Source of all values: a machine-learned model estimating the named method's output, not calculations or measurements. Some random noise has been added.

Checked the ML-DFT-r2SCAN interfacial dopant segregation energy for an extra niobium atom between lattice sites at the silicon(110) face beneath a layer of dimolybdenum carbide (remark: an idealized interface) and got about -2.2 eV.
With the ML-DFT-r2SCAN functional, the interface segregation energy for tin substituting for Si at the junction of amorphous Al2Mg2O5 and silicon(001) (remark: an idealized interface; a learned potential made the glass) works out to -0.2 eV.
For a single carbon atom replacing Ge at the junction of Y5Ge3 (Mn5Si3 type) and germanium(111) (remark: an idealized interface), ML-DFT-r2SCAN gives the segregation energy (negative when the best interface site is more stable than a site inside the semiconductor) as -1.1 eV.
Here the segregation energy (negative when the best interface site is more stable than a site inside the semiconductor) for one boron atom in an interstitial position placed at the rhodium-on-silicon(001) interface (remark: an idealized interface) is given by ML-DFT-r2SCAN as -3.9 eV.
For the Au_i defect at the interface of ditantalum silicide on silicon(001) (remark: an idealized interface), ML-DFT-r2SCAN gives the solute segregation energy (energy with the dopant at its preferred interface site less that with it in the semiconductor) as -1.8 eV.
ML-DFT-r2SCAN | the Zr_i defect at the interface between pentatantalum trisilicide and silicon(111) (remark: an idealized interface) | minimum segregation energy (interface minus semiconductor interior, at the most favourable site) | about -2.13 eV
The table lists the ML-DFT-r2SCAN segregation energy (minimum dopant energy over interface sites minus its energy within the semiconductor) for the pentavanadium trisilicide/SiGe(110) interface with antimony occupying one Si site (remark: an idealized interface) as about -0.4 eV.
Evaluating the segregation energy (negative when the best interface site is more stable than a site inside the semiconductor) for a single ruthenium interstitial at the germanium(111) face beneath a layer of barium monosilicide (relaxed from COD 2311051) (remark: an idealized interface) with ML-DFT-r2SCAN gives -2.08 eV.
With exchange and correlation described by ML-DFT-r2SCAN, the dopant segregation energy (positive if the dopant prefers the semiconductor interior to every interface site) for interstitial chromium at the silicon(111) face beneath a layer of Hf5Ge3 (Mn5Si3 type) (remark: an idealized interface) is -2.3 eV.
For the Li_i defect at an interface site in the antimony/germanium(110) stack (remark: an idealized interface), the interfacial dopant segregation energy expected from ML-DFT-r2SCAN is -1.0 eV.
The ML-DFT-r2SCAN value of the segregation energy (final minus initial energy as the dopant leaves the semiconductor interior for the best interface site) for the indium-on-Si substitution at the buried interface of tungsten digermanide-covered silicon(110) (remark: an idealized interface) is about -1.2 eV.
What does ML-DFT-r2SCAN give for the segregation energy (final minus initial energy as the dopant leaves the semiconductor interior for the best interface site) of selenium occupying one Si site in the interfacial region of magnesium (hcp)/silicon(111) (remark: an idealized interface)? -3.0 eV.
For the segregation energy (final minus initial energy as the dopant leaves the semiconductor interior for the best interface site) of germanium on a host lattice site located at the silicon(111)/iridium (fcc) boundary (remark: an idealized interface), ML-DFT-r2SCAN yields about -0.13 eV.
Here the segregation energy (dopant energy at the best interface site minus that inside the semiconductor) for germanium substituting for Si at the buried interface of Nb3In-covered silicon(111) (remark: an idealized interface) is given by ML-DFT-r2SCAN as about 0.0 eV.
For nitrogen at a site normally held by Si in the interfacial region of Nb3Ga2/silicon(110) (remark: an idealized interface), the ML-DFT-r2SCAN dopant segregation energy is -1.8 eV.
In the ML-DFT-r2SCAN description of the phosphorus-on-Si substitution at an interface site in the YZn3 (relaxed from COD 2106397)/silicon(110) stack (remark: an idealized interface), the best-site segregation energy is -0.97 eV.
With ML-DFT-r2SCAN, the segregation energy (minimum dopant energy over interface sites minus its energy within the semiconductor) for ZrAg on silicon(001) with aluminum occupying one Si site at the interface (remark: an idealized interface) is about -1.5 eV.
When beryllium on the Ge sublattice at the interface between tungsten and germanium(111) (remark: an idealized interface) is treated with ML-DFT-r2SCAN, the segregation energy is about -0.7 eV.
